Approximate values from a learned model for possibly hypothetical materials

ML-r²SCAN+rVV10 run on germanium-antimony-tellurium glass (7 at.% Ge, 24 at.% Sb and 69 at.% Te) (remark: a learned potential made the glass) finished: per-atom formation energy = 0.0 eV atom⁻¹
ML-r²SCAN+rVV10 run on Fr2NaLi3YH6I9 (space group P-1) finished: effective mass of holes = 3.1 m_e
ML-r²SCAN+rVV10 run on AsSCl (space group Ibam) finished: formation energy = -0.4 eV atom⁻¹
ML-TASK run on Ba2ZrS4 (space group P42/ncm) finished: predicted Eg = 1.7 eV
ML-r2SCAN meta-GGA run on amorphous SiO2/HfO2 with an oxide layer of U, at 3.6×10¹⁴ cations/cm² (remark: a learned potential made the glass; this method failed a lab check; the HfO2 is largely crystalline) finished: threshold-voltage change (ΔVTH) = -0.26 V
ML-r²SCAN+U run on CsRbMn2Cr2F12 (space group Pbam) finished: effective mass of holes = 19 m_e
ML-r2SCAN meta-GGA run on Ni3Ge2 (space group P4/mmm) finished: room-temperature resistivity = 19 μΩ cm
ML-HSE06 hybrid DFT run on Na2IBr (space group R-3m) finished: predicted Eg = 4.6 eV
ML-r2SCAN meta-GGA run on HfCaW(112) surface (space group Imma) finished: surface energy σ = 1.3 J m⁻²
ML-r²SCAN+rVV10 run on 1L SnS2 contacted by NbC(100) finished: unrelaxed work of adhesion = 1.1 J m⁻²
ML-r2SCAN meta-GGA run on Zn3Ir on amorphous Al2O3 (remark: a learned potential made the glass) finished: unrelaxed W_sep = 1.1 J m⁻²
an ML model of a dielectric-dependent hybrid+SOC run on junction between BaZr0.75Hf0.25O3 and LaScO3 on a (001) Ca0.5Pb0.5HfO3 substrate (remark: this method failed a lab check) finished: ΔEc (second layer relative to the first layer) = 1.3 eV
ML-r2SCAN meta-GGA run on germanium-antimony-phosphorus glass (62 at.% Ge, 33 at.% Sb and 5 at.% P) (remark: a learned potential made the glass) finished: total dielectric constant (electronic + ionic) = 30
ML-DFT (PBEsol) run on MgAl3In6 (space group Pmma) finished: predicted Eg = 0.0 eV
an ML model of the study of adsorption in HSE06 (starting from r²SCAN's structures) run on Sr6PS4(112) surface (space group Cmcm) finished: hybrid-DFT (HSE06) adsorption energy for *H = -0.8 eV
ML-r2SCAN meta-GGA run on Sr9Ca3Zn2Ga (space group R3m) finished: plasma frequency = 1.6 eV